# ML estimates for real and hypothetical materials (not calculations)

Within ML-r2SCAN meta-GGA, NiRh/amorphous ZrO<sub>2</sub> (remark: a learned potential made the glass) is found to have an unrelaxed work of separation of 1.92 J m⁻². crystalline Ru<sub>3</sub>Zr/amorphous SiO<sub>2</sub> was studied in ML-r2SCAN meta-GGA (remark: a learned potential made the glass), where its unrelaxed work of separation equals 2.11 J m⁻². Within ML-r2SCAN meta-GGA, Al<sub>3</sub>Ni/amorphous Al<sub>2</sub>O<sub>3</sub> (remark: a learned potential made the glass) is found to have an unrelaxed work of separation of 1.49 J m⁻². Sb<sub>3</sub>Hf/amorphous SiO<sub>2</sub> was studied in ML-r2SCAN meta-GGA (remark: a learned potential made the glass), where its unrelaxed work of separation equals 0.15 J m⁻². Within ML-r2SCAN meta-GGA, crystalline Cr<sub>3</sub>Hf/amorphous ZrO<sub>2</sub>, with 2 O/nm² at the interface (remark: a learned potential made the glass) is found to have an unrelaxed work of separation of 4.09 J m⁻². Within ML-r2SCAN meta-GGA, V<sub>3</sub>Sn/amorphous Al<sub>2</sub>O<sub>3</sub> (remark: a learned potential made the glass) is found to have an unrelaxed work of separation of 0.81 J m⁻². Within ML-r2SCAN meta-GGA, Cu3Tl on amorphous Al2O3 (remark: a learned potential made the glass) is found to have an unrelaxed work of separation of 0.41 J m⁻². crystalline Cr<sub>3</sub>W/amorphous Al<sub>2</sub>O<sub>3</sub> was studied in ML-r2SCAN meta-GGA (remark: a learned potential made the glass), where its unrelaxed work of separation equals 2.78 J m⁻². Within ML-r2SCAN meta-GGA, FeSi3 on amorphous ZrO2 (remark: a learned potential made the glass) is found to have an unrelaxed work of separation of 1.61 J m⁻². Pt<sub>3</sub>Nb/amorphous HfO<sub>2</sub>, with 4.5 O/nm² at the interface was studied in ML-r2SCAN meta-GGA (remark: a learned potential made the glass), where its unrelaxed work of separation equals 3.40 J m⁻². Within ML-r2SCAN meta-GGA, CoIr/amorphous ZrO<sub>2</sub>, with 4.5 O/nm² at the interface (remark: a learned potential made the glass) is found to have an unrelaxed work of separation of 2.37 J m⁻². Within ML-r2SCAN meta-GGA, crystalline Zr<sub>3</sub>WN<sub>4</sub>/amorphous HfSiO<sub>4</sub> (remark: a learned potential made the glass) is found to have an unrelaxed work of separation of 0.92 J m⁻². Within ML-r2SCAN meta-GGA, crystalline IrRu/amorphous Al<sub>2</sub>O<sub>3</sub>, with 2 O/nm² at the interface (remark: a learned potential made the glass) is found to have an unrelaxed work of separation of 1.41 J m⁻². Within ML-r2SCAN meta-GGA, Zr<sub>3</sub>Ru/amorphous SiO<sub>2</sub> (remark: a learned potential made the glass) is found to have an unrelaxed work of separation of 2.78 J m⁻². Within ML-r2SCAN meta-GGA, crystalline SiV/amorphous HfO<sub>2</sub>, with 4.5 O/nm² at the interface (remark: a learned potential made the glass) is found to have an unrelaxed work of separation of 2.80 J m⁻². Within ML-r2SCAN meta-GGA, crystalline Ti<sub>3</sub>MoN<sub>4</sub>/amorphous HfSiO<sub>4</sub> (remark: a learned potential made the glass) is found to have an unrelaxed work of separation of 1.04 J m⁻². Within ML-r2SCAN meta-GGA, crystalline Hf3VC4 on amorphous ZrO2 (remark: a learned potential made the glass) is found to have an unrelaxed work of separation of 2.13 J m⁻². Within ML-r2SCAN meta-GGA, largely disordered Cr3Zr on amorphous SiO2 (remark: a learned potential made the glass) is found to have an unrelaxed work of separation of 3.08 J m⁻². crystalline V3HfC4 on amorphous HfO2 with 4.5 O/nm² between them was studied in ML-r2SCAN meta-GGA (remark: a learned potential made the glass), where its unrelaxed work of separation equals 3.32 J m⁻². largely disordered La on amorphous Al2O3 was studied in ML-r2SCAN meta-GGA (remark: a learned potential made the glass), where its unrelaxed work of separation equals 3.67 J m⁻². NiPd on amorphous HfO2 with 7 O/nm² between them was studied in ML-r2SCAN meta-GGA (remark: a learned potential made the glass), where its unrelaxed work of separation equals 2.37 J m⁻². Within ML-r2SCAN meta-GGA, Mg<sub>3</sub>Cu/amorphous HfO<sub>2</sub> (remark: a learned potential made the glass) is found to have an unrelaxed work of separation of 1.86 J m⁻². Al<sub>3</sub>Ca/amorphous SiO<sub>2</sub> was studied in ML-r2SCAN meta-GGA (remark: a learned potential made the glass), where its unrelaxed work of separation equals 1.60 J m⁻². Within ML-r2SCAN meta-GGA, Mg3Ti on amorphous HfSiO4 (remark: a learned potential made the glass) is found to have an unrelaxed work of separation of 1.44 J m⁻².